# ML estimates for known or invented materials

Calculations on the Cu₃Au(111)–corundum-structured Al₂O₃(011̄2) interface with ML-r2SCAN+rVV10 with HSE06 band edges yield an electron barrier of 4.24 eV.
Calculations on the Cr(110)–Pb-terminated PbTiO₃(100) interface with ML-r2SCAN+rVV10 with HSE06 band edges yield an electron barrier of 0.63 eV.
Calculations on Ag(001) on ScPO4(100) (zircon structure) with ML-r2SCAN+rVV10 with HSE06 band edges yield an electron barrier of 1.83 eV.
Calculations on the Ni(001)–ScPO₄(100) interface with ML-r2SCAN+rVV10 with HSE06 band edges yield an electron barrier of 2.20 eV.
Calculations on the Co(0001)–SnO₂(100) interface with ML-r2SCAN+rVV10 with HSE06 band edges yield an electron barrier of -0.24 eV.
Calculations on the Ru(0001)–Ca-terminated CaTiO₃(010) interface with ML-r2SCAN+rVV10 with HSE06 band edges yield an electron barrier of 1.05 eV.
With ML-r2SCAN+rVV10 with HSE06 band edges, we obtain for the Ir(111)–InTaO₄(010) interface an electron barrier of 2.03 eV.
With ML-r2SCAN+rVV10 with HSE06 band edges, we obtain for the CoAl(110)–α-cristobalite-structured SiO₂(101) interface an electron barrier of 3.92 eV.
With ML-r2SCAN+rVV10 with HSE06 band edges, we obtain for the Pb(111)–KBr(001) interface an electron barrier of 2.46 eV.
With ML-r2SCAN+rVV10 with HSE06 band edges, we obtain for the Zn(0001)–Sr₂TiO₄(001) interface an electron barrier of 0.60 eV.
With ML-r2SCAN+rVV10 with HSE06 band edges, we obtain for the CuZn(110)–Ca-terminated CaSnO₃(010) interface an electron barrier of 0.76 eV.
Calculations on Pb(001) on NaTaO3(010) (orthorhombic perovskite structure) with ML-r2SCAN+rVV10 with HSE06 band edges yield an electron barrier of 0.61 eV.